Estimates for ideal, clean interfaces

| Compound | Theory | Interface separation energy [J/m^2] |
|---|---|---|
| monoclinic Ta2Te3 (20-1)/trigonal HfTe2 (0001) stack | surrogate r²SCAN+rVV10 | 0.3 |